Task: estimate the ML-r²SCAN result for SrAg10Al2 (space group Immm).
Answer: electron-phonon resistivity at 300 K 12.6 μΩ-cm

Task: estimate the ML-r2SCAN+rVV10 result for amorphous antimony-tellurium-sulfur (15 at.% Sb, 74 at.% Te and 11 at.% S) (remark: a learned potential made the glass).
Answer: mass density ρ_m 5.56 g/cm^3

Task: estimate the ML-r2SCAN+D3 result for amorphous Sb20Te67Se13 (remark: a learned potential made the glass).
Answer: predicted E_gap (excl. tail states) 0.88 eV

Task: estimate the ML-r²SCAN result for MgGaF5 (space group Immm).
Answer: effective mass of electrons 0.56 m_0